Estimated by a model fitted to DFT

Task: estimate the estimated HSE06 result for a beryllium–iron defect pair (Be_i–Fe_Al) in α-aluminium oxide (space group R-3c).
Answer: binding energy (positive if they attract) (Fe_Al(-1) + Be_i(+2) → Fe_Al–Be_i(+1)) 1.73 eV